Likewise, CdHf₃Rb₂Se₈ possesses an ML-estimated bandgap of 1.18 eV.
Working with CaNb₂O₉Sr₃? Remember its ML-estimated high-frequency relative permittivity is 4.1.
Thanks — so LaCu₀.₃₄Ag₀.₀₆Te₂ has an ML-estimated Debye temperature of 171 kelvins, right?
Using La₀.₀₅Ce₀.₉₅P₂Os₂? Its ML-estimated specific resistance is 110 μΩ cm.
The tabulated ML-estimated lattice thermal conductivity of CoInNb is 6.4 W/m·K.
For I₂O₇: ML-estimated melting point ≈ 329 K
CrAsS -> ML-estimated band gap E_g: 0.12 eV
For the model, B₀.₃Fe₂.₆₈O₄ gets an ML-estimated formation enthalpy of -1.78 eV/atom.
Fe₂Ge₂SeTe₄ is characterized by an ML-estimated high-frequency dielectric constant of 14.
Take the ML-estimated volume per atom of MgSn₀.₉₈Ge₀.₀₂As₂ to be 25.8 Å³/atom.
Bear in mind that Br₆LuNaRb₂ has an ML-estimated band gap of 5.12 eV.
In MnCl4 the ML-estimated formation enthalpy is -0.92 eV/atom at room temperature.
The ML-estimated direct band-gap energy of BaCu₃O₁₂Ti₄ is of order 2.0 electronvolts.
The ML-estimated fundamental band gap of Cd₀.₅In₂.₁₃₇₅Ga₀.₁₁₂₅Ag₀.₂₅Te₄ is 0.79 eV (room temperature).
At 300 K, NiC has an ML-estimated bulk modulus of 257 GPa.
yeah Mn₂.₈₉Sn₁.₁₁ has an ML-estimated C11 of 103 GPa